Approximate values from a learned model for possibly hypothetical materials (not calculations).

Calculations on an I-4 ZnGa2Te4 (100)/R-3m MgB9N (01-15) stack with ML-r2SCAN+rVV10 with HSE06 band edges yield an E_v(ZnGa2Te4) - E_v(MgB9N) of 0.52 eV.

With ML-DFT-r2SCAN, we obtain for amorphous Si45Y30Sr25 oxynitride with 32% N (remark: a learned potential made the glass) a formation energy E_f of -2.68 eV per atom.

With ML-DFT-PBEsol, we obtain for TaMnB (Pmma) a modulus of rigidity of 203 GPa.

Calculations on ordered CaAl1.5Ga0.5Ge2 (P-3m1) with ML-DFT-r2SCAN yield an E_form of -0.41 eV per atom.

Calculations on Sc2PtB6 (Pbam) with ML-DFT-r2SCAN yield a Drude plasma frequency of 2.52 eV.

Calculations on ErRh2Ge2 (I4/mmm) with ML-DFT-r2SCAN (remark: 4f levels left out) yield a predicted E_gap of 0.00 eV.

Calculations on Sb (0001)/IrO2 (110) with ML-r2SCAN+rVV10 (remark: this method failed a lab check) yield a reversible work per unit area to separate the interface into two free surfaces of 1.68 J/m2.

With ML-DFT-r2SCAN, we obtain for a-Ge19As18S63 (remark: a learned potential made the glass) a DC dielectric constant of 6.91.